According to ML-HSE06, orthorhombic Ca-Ir-Ga-Sn compound CaIrGaSn (Cmc2_1) has an estimated energy band gap of 0.00 eV.
At the ML-r2SCAN level, the (001) surface of Mo9Ge (P21/m) shows an E_surf of 1.98 J/m^2.
According to ML-r2SCAN, SrCu4SnP2 (P4/mmm) has a bare plasma frequency ωpl of 4.67 eV.
According to ML-HSE06 + spin-orbit coupling, the junction between Al0.4375Ga0.5625As0.625P0.375 and Al0.375In0.625As, strained to In0.125Al0.875As (001) (remark: this method failed a lab check) has a valence band discontinuity ΔEv (positive if higher in Al0.4375Ga0.5625As0.625P0.375) of -0.25 eV.
According to ML-r2SCAN with HSE06's shift, Ti0.43As0.16Te0.3S0.11 glass (remark: a learned potential made the glass; this method failed a lab check) has an estimated Tauc gap energy ET of 1.73 eV.
At the ML-r2SCAN+U level, rhombohedral samarium scandium oxide (SmScO3) (R-3) shows an effective mass of electrons of 1.55 m_e.
At the ML-r2SCAN+rVV10 with HSE06 band edges level, the TaNi3 (001)/GeS (100) interface (remark: this method failed a lab check) shows an electron injection barrier of 0.69 eV.
At the ML-r2SCAN level, glassy Fe0.46Ni0.22B0.24P0.08 (remark: a learned potential made the glass) shows a per-atom formation energy of -0.09 eV per atom.
At the ML-r2SCAN level, orthorhombic Y2ThSiON4 (Fmm2) shows an estimated energy band gap of 2.36 eV.
At the ML-r2SCAN level, the (111) tetragonal U-Os-Rh compound UOs2Rh surface (P4/mmm) shows a WF of 4.08 eV.
At the ML-r2SCAN and HSE06 level, triclinic LaGdGaP3O12 (P-1) shows a total (electronic + ionic) dielectric constant of 10.9.
At the ML-r2SCAN level, triclinic manganese yttrium fluoride (MnY3F6) (P-1) shows an estimated energy band gap of 0.58 eV.